# Predictions of a model fitted to DFT for known or invented materials (not first-principles results)

With ML-r2SCAN, we obtain for Ca₃La₂Mg₃Au₈ in Im3̄m an abs. cross section per particle volume (small sphere in water, 700–1350 nm) of 4.31 μm²/μm³.